According to ML-r²SCAN, GeInO3 (space group P-31m, #162) (300 K) has a κL (isotopically pure) of 20.4 W/m·K.
According to ML-r2SCAN+rVV10, Te3Tl2 (space group R-3, #148) (300 K) has a κL (isotopically pure) of 0.318 W/m·K.
At the ML-r2SCAN+U level, CaClFeO2 (space group I4/mmm, #139) (300 K) shows a κL (isotopically pure) of 4.2 W/m·K.
According to ML-r²SCAN, BeCs2SiTe4 (space group I-42m, #121) (temperature: 300) has an isotope-pure κph at T = 300 K, averaged over directions (BTE, r2SCAN) of 1.18 W/m·K.
According to ML-r2SCAN+U, Bi2MnO4 (space group P4/ncc, #130) (300 K) has a κL (isotopically pure) of 2.51 W/m·K.
According to ML-r2SCAN+rVV10, Ag2Ba2S5U (space group C2/m, #12) (temperature: 300) has an isotope-pure κph at T = 300 K, averaged over directions (BTE, r2SCAN) of 1.10 W/m·K.
At the ML-r²SCAN level, GeRb3Te3 (space group C2/c, #15) shows an isotope-pure κph at T = 300 K, averaged over directions (BTE, r2SCAN) of 0.318 W/m·K.
At the ML-r²SCAN level, P4Pd3S2 (space group P2_1/c, #14) (300 K) shows a κL (isotopically pure) of 13.0 W/m·K.
At the ML-r²SCAN level, InLu3NiS7 (space group P6_3, #173) (300 K) shows a κL (isotopically pure) of 1.36 W/m·K.
According to ML-r²SCAN, BaCa2O12Y6 (space group P-6, #174) has an isotope-pure κph at T = 300 K, averaged over directions (BTE, r2SCAN) of 3.15 W/m·K.
At the ML-r2SCAN+rVV10 level, Ba3SSe2 (space group P-3m1, #164) (300 K) shows a κL (isotopically pure) of 5.5 W/m·K.
According to ML-r2SCAN+rVV10, Sr2La2Mg2Ga4Te13 (space group P-1) (at 300 K) has a κL (isotopically pure) of 0.60 W/m·K.
At the ML-r2SCAN+U level, BaCrFe2O7 (space group P2_1/c, #14) (300 K) shows a κL (isotopically pure) of 1.64 W/m·K.
According to ML-r²SCAN, Al3Hf5O28Sb3Sr6 (space group Cmc2_1, #36) has an isotope-pure κph at T = 300 K, averaged over directions (BTE, r2SCAN) of 2.48 W/m·K.
At the ML-r2SCAN+rVV10 level, AgCu3Te4Ti (space group P-43m, #215) (temperature: 300) shows an isotope-pure κph at T = 300 K, averaged over directions (BTE, r2SCAN) of 3.13 W/m·K.
According to ML-r2SCAN+U, GeIn2O6Sn (space group R3, #146) (300 K) has a κL (isotopically pure) of 6.0 W/m·K.